We used a machine-learned model to estimate what the named method would give for every value below; these are not calculations or measurements. Some random noise has been added.

Using ML-predicted r2SCAN, we find that the minimum segregation energy (interface minus semiconductor interior, at the most favourable site) for the Ta_i defect at the plane of contact between Hf4CuSi4 (relaxed from COD 7213544) and Si(001) (remark: an idealized interface) is about -3.0 eV.
With exchange and correlation described by ML-predicted r2SCAN, the interfacial work of separation for a film of NiAl(110) on CoSi(001) (FeSi structure) with a sheet density of 7.0e14 O atoms per cm² at the interface (remark: not checked against measurements) is 1.0 J/m².
Evaluating the pairwise binding energy for the nearest-neighbour configuration of F on the Si sublattice and Ni on the Ge sublattice in SiGe, ordered as zinc blende (the real alloy is random) (remark: all defects neutral) with ML-predicted HSE06 gives 1.79 eV.
Question: For an overlayer of Zn(0001) on β-YF3-type YF3(010) with 5.4 atoms of C per square nanometre at the buried interface (remark: not checked against measurements), what is the relaxed separation work (lower of the values for leaving the impurity on the film or on the substrate) in ML-predicted r2SCAN? Answer: 0.1 J/m2.
Density functional theory with ML-predicted HSE06 puts the defect-pair binding energy (all species neutral, positive for attraction) for Pd at a site normally held by Hf directly beside substitutional Ge on the Hf site in Hf0.5Zr0.5O2 in hafnia's polar orthorhombic form, with Hf and Zr in alternate (001) planes at about 0.7 eV.
The work of separation that ML-predicted r2SCAN assigns to the Re(0001)/AlN(11-20) (wurtzite structure) junction incorporating a sheet density of 1.0e15 S atoms per cm² (remark: not checked against measurements) is 0.20 J/m².
